Properties predicted by machine learning for materials that may not exist (not first-principles results):

ML-r²SCAN gives orthorhombic Ca₇H₁₂Br₂ (Fdd2) a hole mass of 3.06 m_e.

ML-r²SCAN predicts that V₄As₃ on a ZnO (101̄0) substrate has an interface energy of 1.04 J/m².

ML-r²SCAN gives non-crystalline Al₃₁.₈Li₅.₄Si₄.₁O₅₈.₇ (remark: a learned potential made the glass) a static dielectric constant of 7.8.

ML-HSE06 gives orthorhombic Cu₂IrO₆ (Pnnm) an estimated band gap of 0.07 eV.

ML-r²SCAN gives the (114) surface of Mg4O3Se (P-4m2) (from the bulk band edges) an ionization potential of 5.38 eV.

ML-r2SCAN+rVV10 predicts that orthorhombic RbGaPo₂ (Pca2₁) has a mean electron mass of 0.29 electron masses.

ML-r2SCAN+rVV10 predicts that tetragonal ErAsRh₂ (P4/mmm) has an energy of formation of -0.93 eV per atom.

ML-r2SCAN+rVV10 gives monoclinic Y₈V₅Ca₃Te₂₄ (Cm) a bulk modulus of 37.5 GPa.

ML-r2SCAN+rVV10 gives MgSc2Bi2Te4Se5 (C2) an energy of formation of -0.93 eV per atom.

ML-r2SCAN+U+rVV10 predicts that Mg4NiO4(OH)2 (R-3m) has a bulk modulus of 120 GPa.

ML-r²SCAN predicts that AgClO4·H2O (Pbca) has an electronic permittivity by r2SCAN of 2.71.

ML-r²SCAN gives orthorhombic Ca₆Sn₂Ge₄Au₃ (Pbcn) an electronic permittivity of 16.4.

ML-r2SCAN+rVV10 predicts that BeO (112̄0) with a Zr (0001) overlayer (remark: this method failed a lab check) has a work of separation of 1.35 J/m².

ML-r2SCAN+rVV10 gives monoclinic NiScAlS₄ (P2₁/m) (at a temperature of 300 K) an isotopically pure lattice thermal conductivity of 5.3 W/(m K).

ML-r²SCAN gives InRe on amorphous Al2O3 (remark: a learned potential made the glass) a unrelaxed work of separation of 0.44 J/m².

ML-r2SCAN with HSE06's shift predicts that non-crystalline La₂₀.₂Si₁₂.₅Zr₄O₆₃.₃ (remark: a learned potential made the glass; this method failed a lab check) has an estimated Tauc gap of 5.71 eV.